Learned estimates of DFT results for possibly hypothetical materials (not simulated directly)

## CoGa2Se4 (space group I-4), Se_Ga center, in the growth that favours it most
ML-r2SCAN with HSE06 band edges results
remark: further charges may be stable
defect formation energy E^f for a mid-gap Fermi level: 1.63 eV

## BP(110) (zinc blende type) covered by Mo(110)
ML-r2SCAN+rVV10 with HSE06 band edges results
n-type SBH: 1.27 eV

## β-Al1.25In0.5Ga0.25O3/β-Al0.5In0.25Ga1.25O3 heterojunction, (001) orientation, at the in-plane lattice constant of β-In0.25Ga1.75O3
an ML model of a dielectric-dependent hybrid+SOC results
remark: this method failed a lab check
VBO (β-Al1.25In0.5Ga0.25O3 relative to β-Al0.5In0.25Ga1.25O3): -0.24 eV

## Gd2Lu13RuO24 (space group C2)
ML-DFT (r2SCAN) results
hole effective mass mp*: 15.5 mₑ